Estimates for ideal, clean interfaces

| Crystal | Functional | Remark | Ideal work of separation [J m-2] |
|---|---|---|---|
| film of PaIr3(110) on PtO2(100) | ML-r2SCAN+rVV10 | this method failed a lab check: work of separation | 4.55 |
| film of Nb3Sn(110) on NiGe(101) | ML-r2SCAN+rVV10 | - | 4.35 |
| Ir(001) on SnO2(101) (rutile structure) | ML-r2SCAN+rVV10 | this method failed a lab check: a work of adhesion's change between two substrates | 2.35 |
| film of Ti2AlN(0001) on Ni3B(010) | ML-r2SCAN+rVV10 | - | 5.83 |